ML-DFT-r2SCAN predicts that a neutral N vacancy in C7H13NO2 in P-1 (N-rich) has a formation energy of 2.8 eV.
ML-DFT-r2SCAN predicts that the point defect V_Mn⁰ in hexagonal MnB₂ in P6₃/mmc, #194 (Mn-rich) has a formation energy of 2.7 eV.
ML-DFT-r2SCAN predicts that the point defect V_O⁰ in orthorhombic LiNb₆Cr₃O₆ in Pmma, #51 (O-rich) has a formation energy of 5.0 eV.
ML-DFT-r2SCAN predicts that a neutral Ni vacancy in NiCoSe6 in P-1 (Ni-rich) has a formation energy of 1.5 eV.
ML-DFT-r2SCAN predicts that the point defect v_O⁰ in rhombohedral CaMg₃VSi₃O₁₂ in R3̄m, #166 (O-rich) has a formation energy of 5.2 eV.
ML-DFT-r2SCAN gives a neutral Al vacancy in Hf7ZrAl8B32 in P6/mmm (Al-rich) a formation energy of -0.7 eV.
ML-r2SCAN+rVV10 predicts that the point defect V_Se⁰ in monoclinic Mn₂NiPt₆Se₁₃ in Pm, #6 (Se-rich) has a formation energy of 2.1 eV.
ML-DFT-r2SCAN gives a neutral N vacancy in CrTiV2N4 in Pmm2 (N-rich) a formation energy of 2.2 eV.
ML-DFT-r2SCAN predicts that the point defect V_S⁰ in trigonal Mo₂SiSe₄S₂ in P3̄m1, #164 (S-rich) has a formation energy of 3.2 eV.
ML-r2SCAN+rVV10 predicts that the point defect V_Sn⁰ in orthorhombic BaSn₂S₅ in Pccn, #56 (Sn-rich) has a formation energy of 3.1 eV.
ML-r2SCAN+rVV10 predicts that the point defect V_Te⁰ in tetragonal Ca₄LaPTe₄ in I4/m, #87 (Te-rich) has a formation energy of 4.3 eV.
ML-DFT-r2SCAN predicts that the point defect V_Zr⁰ in rhombohedral Sr₇Zr(InO₃)₆ in R3̄, #148 (Zr-rich) has a formation energy of 15.4 eV.
ML-DFT-r2SCAN predicts that a neutral Sr vacancy in Sr3ZnN in Pm-3m (Sr-rich) has a formation energy of 1.4 eV.
ML-DFT-r2SCAN gives a neutral Cu vacancy in HgCu2Se2 in Pnma (Cu-rich) a formation energy of 0.0 eV.
ML-r2SCAN+rVV10 gives the point defect V_Ag⁰ in monoclinic Rb₆Ag₃Ta₂SbTe₁₂ in C2/c, #15 (Ag-rich) a formation energy of 1.0 eV.
ML-DFT-r2SCAN predicts that a neutral Sc vacancy in Sc5Ni2As in I4/mcm (Sc-rich) has a formation energy of 1.3 eV.